Estimates, from a fitted model

# ML-estimated C11 [GPa]
Fe0.13Ni0.87: 247
Nb2Pb3CoO9: 165
Cd6Al23: 99
RbSrNi2Ge2F15: 89
Mo0.9Ti0.1C: 592
NaTaS3: 70
Rb2CdF4: 78
Ag3PBr6: 31.7
DyBCo4: 247
Cs2SBr6: 18.6
Er3Sb: 107
Mn3Al2Ge3O12: 286
Au0.85Ca0.15: 153
Ba3Ni0.04Co0.96Sb2O9: 176
Mo0.04W0.96: 520
YRu2B2Ir [I4/mmm]: 384
Al23V54Ba23: 103
Sc0.98Y0.02: 97
Ge2Pd5: 218
Hg3Sc2I6Br6: 22.1
Ba3Li3SiI2Br3: 43.3
Ru2Bi: 242
AgYSe2: 90
Gd0.65Y0.35Ni3: 191
K0.9Na0.1: 4.77
Li2Mg: 24.0
KCd: 15.9
Ru3Cu: 397
Co2Rb7F11: 58
Ga0.24Y0.76N [P63mc]: 227
SrP2Ag4: 127
germanium(II) oxide (GeO): 95